rhombohedral cadmium chloride (0001)/rhombohedral sodium lutetium sulfide (0001) heterostructure; ML-r2SCAN+rVV10 with HSE06 band edges; CBO (CdCl$_2$ − NaLuS$_2$): -2.87 eV
cubic ruthenium diselenide (100)/cubic lead titanate (100) heterostructure, coincidence cell 2; ML-r2SCAN+rVV10 with HSE06 band edges; CBO (RuSe$_2$ − PbTiO$_3$): -1.35 eV
trigonal lanthanum oxide (0001)/cubic silicon(100) heterostructure, coincidence cell 2; ML-r2SCAN+rVV10 with HSE06 band edges; CBO (La$_2$O$_3$ − Si): 1.10 eV
orthorhombic zinc germanium nitride (010)/orthorhombic strontium pyrotantalate (010) heterostructure; ML-r2SCAN+rVV10 with HSE06 band edges; CBO (ZnGeN$_2$ − Sr$_2$Ta$_2$O$_7$): 1.14 eV
Pnma AlO2H(100) on P42/mnm SnO2(100); ML-r2SCAN+rVV10 with HSE06 band edges; CBO (AlO$_2$H − SnO$_2$): 5.12 eV
tetragonal zinc phosphide (001)/tetragonal copper gallium diselenide (110) heterostructure; ML-r2SCAN+rVV10 with HSE06 band edges; CBO (Zn$_3$P$_2$ − CuGaSe$_2$): 0.30 eV
monoclinic HgCdO$_2$(11$\bar{1}$)/rhombohedral bismuth selenide (0001) heterostructure; ML-r2SCAN+rVV10 with HSE06 band edges; CBO (HgCdO$_2$ − Bi$_2$Se$_3$): 1.50 eV
hexagonal molybdenum diselenide (0001)/orthorhombic copper diselenide (101) heterostructure; ML-r2SCAN+rVV10 with HSE06 band edges; CBO (MoSe$_2$ − CuSe$_2$): 0.48 eV
P-3m1 MgBe2N2(0001) on Pnma Ca3SiO(110); ML-r2SCAN+rVV10 with HSE06 band edges; CBO (MgBe$_2$N$_2$ − Ca$_3$SiO): 1.99 eV
Pna21 BiInO3(010) on Pm-3m BaSnO3(100); ML-r2SCAN+rVV10 with HSE06 band edges; CBO (BiInO$_3$ − BaSnO$_3$): 2.06 eV
cubic barium fluoride (110)/trigonal zirconium diselenide (0001) heterostructure; ML-r2SCAN+rVV10 with HSE06 band edges; CBO (BaF$_2$ − ZrSe$_2$): 5.38 eV
cubic cadmium telluride (110)/cubic lead fluoride (110) heterostructure, coincidence cell 2; ML-r2SCAN+rVV10 with HSE06 band edges; CBO (CdTe − PbF$_2$): -1.55 eV